Machine-learning estimates, not calculations

Pnma SrNbO3(101) on P42/nmc HfO2(001)
functional: ML-r²SCAN+rVV10
remark: this method failed a lab check: work of separation
work of separation: 1.49 J m-2

P4/mmm CoPt(100) on Pm-3m BaNbO3(100)
functional: ML-r²SCAN+rVV10
work of separation: 2.76 J m-2